Machine-learning estimates, not calculations

Calculations on a film of cubic protactinium nitride (100) on trigonal Rb2PtC2 (10-10) with estimated r2SCAN+rVV10 (remark: this method failed a lab check: work of separation) yield a work of separation W_sep of 0.45 J/m².
Calculations on a film of tetragonal iron palladium (101) on orthorhombic platinum silicide (100) with estimated r2SCAN+rVV10 yield a work of separation W_sep of 3.2 J/m².
Calculations on Fd-3m HfMo2(110) on Cc Cu2SnS3(010) with estimated r2SCAN+rVV10 (remark: this method failed a lab check: work of separation) yield a work of separation W_sep of 3.64 J/m².
With estimated r2SCAN+rVV10, we obtain for P63/mmc Nb2GaC(0001) on P4/mcc NbTe4(111) a work of separation W_sep of 2.96 J/m².
With estimated r2SCAN+rVV10, we obtain for Fm-3m PbS(100) on I4/mmm Sr3Ti2O7(001) a work of separation W_sep of 0.58 J/m².
With estimated r2SCAN+rVV10, we obtain for a film of cubic iridium (100) on cubic rubidium calcium fluoride (110) (remark: this method failed a lab check: work of separation) a work of separation W_sep of 0.75 J/m².
Calculations on a film of cubic PtIn2 (110) on cubic holmium monotelluride (100) with estimated r2SCAN+rVV10 yield a work of separation W_sep of 1.38 J/m².
Calculations on Cmc21 ZrGeTe4(010) on P21/c Pb2O3(100) with estimated r2SCAN+rVV10 yield a work of separation W_sep of 0.42 J/m².